Compound & Symmetry & Case & Theory & Remark & Result \\
\hline
K$_2$PtS$_2$(011)/Ca$_4$Sb$_2$O(001) stack & - & - & ML-r2SCAN+rVV10 with HSE06 band edges & - & E$_v$(K$_2$PtS$_2$) - E$_v$(Ca$_4$Sb$_2$O) -1.27 eV \\
Na3 O4 Rb1 Sn1 & I4/mmm, tetragonal & - & ML-r2SCAN meta-GGA & without LO-TO splitting & highest Γ-point phonon frequency 659 cm⁻¹ \\
Be1 S9 Si1 Zn6 & P1, triclinic & - & ML-r2SCAN+rVV10 & - & m$_h$ 1.03 m₀ \\
Ca2 Ge3 Hf1 Te6 & P4mm, tetragonal & (110) facet & ML-r2SCAN+rVV10 & - & work function φ 4.12 eV \\
H$_{15}$C$_{22}$S$_2$N$_5$ & P-1, triclinic & - & ML-r2SCAN+rVV10 & - & m$_e$* 6.0 m₀ \\
I4 Ni1 Sr1 & P2/c, monoclinic & - & ML-HSE06 hybrid DFT & - & predicted band gap E$_g$ 2.61 eV \\
Ba2 Hg2 Se3 Te2 & Pnma, orthorhombic & - & ML-r2SCAN+rVV10 & - & m$_e$* 0.44 m₀ \\
Bi7 Br12 Os1 & R-3, rhombohedral & - & ML-r2SCAN meta-GGA & - & predicted band gap E$_g$ 0.55 eV \\
Au1 K2 O2 Rb1 & Pnnm, orthorhombic & - & ML-r2SCAN meta-GGA & - & bulk elastic modulus 31.3 GPa \\
Ga2 Hg1 S2 & P6$_3$/mmc, hexagonal & - & ML-r2SCAN+rVV10 & - & m$_e$* 0.256 m₀ \\
glassy B$_{0.69}$W$_{0.27}$Co$_{0.04}$ & - & - & ML-r2SCAN meta-GGA & a learned potential made the glass; the modulus is about 15% above a fully relaxed glass's & Young's modulus 282 GPa \\
Ni alloyed with H (T = 450 K) & - & - & ML-r2SCAN meta-GGA & - & ΔG$_{seg}$ (bulk → GB) -0.31 eV \\
Sr2GeO4 & Pbam & - & ML-r2SCAN meta-GGA & - & ε$_∞$ 3.75 \\
glassy Ca$_{0.6}$Si$_{0.4}$O$_{1.4}$ & - & - & ML-r2SCAN+rVV10 & a learned potential made the glass & Young's modulus 73 GPa \\
glassy Se$_{0.73}$P$_{0.16}$Ge$_{0.11}$ & - & - & ML-r2SCAN meta-GGA & a learned potential made the glass & ε(0) 9.0 \\
MnRh6Ga2 & C2/m & - & ML-r2SCAN meta-GGA & - & bulk elastic modulus 214 GPa \\
Ge1 Na2 S4 Zn1 & Pc, monoclinic & - & ML-r2SCAN meta-GGA & without LO-TO splitting & highest Γ-point phonon frequency 393 cm⁻¹ \\
Ca1 Ni9 Sr2 & R-3m, rhombohedral & - & ML-r2SCAN meta-GGA & - & formation enthalpy -0.01 eV per atom \\
Ag$_3$Sn(001) on top of hexagonal CdS(0001)A & - & - & ML-r2SCAN+rVV10 & this method failed a lab check & ideal work of separation (W$_{sep}$) 0.85 J m-2 \\
La$_2$Sn$_5$–GaN(000-1) interface & - & - & ML-r2SCAN with HSE06 band edges & this method failed a lab check & Schottky barrier Φ$_n$ 1.23 eV \\
zircon-type ZrSiO$_4$ & - & substitutional In on the Zr site (In$_{\mathrm{Zr}}$) & ML-HSE06 hybrid DFT & further charges may be stable & acceptor ionization energy (0/-1) 0.50 eV \\
Cu9 Si4 Sr1 & I4/mcm, tetragonal & (112) facet & ML-RPBE & - & adsorption energy of CO calculated with the RPBE functional -0.92 eV \\
Ge3 Ir2 Mg2 & C2/m, monoclinic & - & ML-DFT (PBEsol) & - & bulk elastic modulus 122 GPa \\
Cu6HfO8 & I422 & - & ML-r2SCAN+U & - & bulk elastic modulus 147 GPa \\